Surrogate-model predictions

{"compound": "cubic MgAl2O4(100)/tetragonal InGaAs2(100) [zincblende (110)] interface", "method": "ML-estimated r2SCAN+rVV10", "ideal work of separation [J/m^2]": 1.17}
{"compound": "hexagonal Ru(0001)/pyrite-type PdSb2(111) interface", "method": "ML-estimated r2SCAN+rVV10", "ideal work of separation [J/m^2]": 2.88}